crystal & space group & case & theory & effective mass of electrons [mₑ] \\
\hline
Li4MgN3H3 & Imm2 & - & ML-HSE06 with spin-orbit coupling where it matters, over all directions & 0.47 \\
monoclinic ReCs$_2$Br$_4$Cl$_2$ & #12 & - & ML-r²SCAN+rVV10 & 6.5 \\
monoclinic LiBrO$_4$·H$_2$O & #15 & - & ML-r2SCAN & 0.77 \\
triclinic C$_{18}$H$_{12}$N$_6$ & #2 & - & ML-r²SCAN+rVV10 & 3.6 \\
tetragonal SnHfO$_4$ & #141 & - & ML-r2SCAN & 0.37 \\
MgZn2P2 & P-3m1 & - & ML-r2SCAN & 0.28 \\
orthorhombic Zn$_3$SeS$_2$ & #43 & - & ML-r²SCAN+rVV10 & 0.176 \\
SrNi2S4 & P21/m & carriers: electrons & ML-HSE06 with spin-orbit coupling where it matters & 0.84 \\
MgPbCl4 & Pmn21 & - & ML-r²SCAN+U+rVV10 & 0.90 \\
triclinic Mg$_3$K$_6$GeH$_{16}$ & #1 & - & ML-HSE06 with spin-orbit coupling where it matters, over all directions & 0.63 \\
tetragonal ScKS$_4$ & #125 & - & ML-r²SCAN+rVV10 & 0.79 \\
tetragonal P$_2$AtBrCl$_4$ & #95 & - & ML-r²SCAN+rVV10 & 2.33 \\
tetragonal Cu$_2$NaRb$_2$H$_7$ & #139 & - & ML-r²SCAN+U & 0.50 \\
BaYAgTeSe2 & Cmcm & - & ML-r²SCAN+rVV10 & 0.74 \\
monoclinic BiPS$_3$ & #14 & - & ML-r²SCAN+rVV10 & 0.68 \\
C11H15Cl2NO2 & P21 & - & ML-r²SCAN+rVV10 & 7.1 \\
tetragonal UCuBa$_2$O$_6$ & #139 & - & ML-HSE06 with spin-orbit coupling where it matters, over all directions & 7.4 \\
monoclinic UO$_5$Se & #11 & - & ML-r²SCAN+rVV10 & 32 \\
monoclinic C$_5$H$_5$N$_3$OSe & #14 & - & ML-r²SCAN+rVV10 & 4.1 \\
monoclinic IrNa$_2$SrF$_8$ & #10 & - & ML-r2SCAN & 25.7 \\
monoclinic HfZnF$_6$ & #14 & - & ML-r²SCAN+U & 0.59 \\
orthorhombic CrCs$_4$AsSe$_{10}$ & #43 & - & ML-r²SCAN+rVV10 & 2.75 \\
monoclinic Mn$_2$MgCaS$_4$ & #15 & - & ML-r²SCAN+rVV10 & 1.08 \\
orthorhombic Cd$_2$Cs$_3$I$_3$Cl$_4$ & #57 & - & ML-r²SCAN+rVV10 & 0.45 \\
monoclinic Ag$_{24}$SbP$_7$Se$_{32}$ & #8 & - & ML-r²SCAN+rVV10 & 0.234 \\
monoclinic VNaO$_2$F$_2$ & #11 & - & ML-r2SCAN & 2.9 \\
monoclinic VB$_2$O$_4$ & #14 & - & ML-r²SCAN+U & 12.2 \\
cubic Rb$_4$Tl$_2$P$_2$PdCl$_{16}$ & #225 & - & ML-r²SCAN+rVV10 & 0.52 \\
triclinic Zr$_6$Bi$_7$SrO$_{24}$ & #1 & - & ML-r2SCAN & 6.0 \\
huntite CaMg$_3$C$_4$O$_{12}$ & - & - & ML-r2SCAN & 2.22 \\
orthorhombic AgLiCsCl$_3$ & #63 & - & ML-r²SCAN+rVV10 & 0.49 \\
orthorhombic RuMnNiO$_4$ & #74 & - & ML-r²SCAN+U & 2.05 \\